Pb2Sc5Zr2N6 (P63/mmc)
functional: ML-r2SCAN+rVV10
formation energy: -1.8 eV per atom

AuVGe3 (I4mm), (100) surface
functional: ML-RPBE
Ead of O using RPBE: -0.5 eV